# Output of a DFT surrogate for known or invented materials (not simulated directly)

formula; symmetry; method; estimated energy band gap [eV]
ZnCdCl4; C2/m; ML-DFT-HSE06; 5.02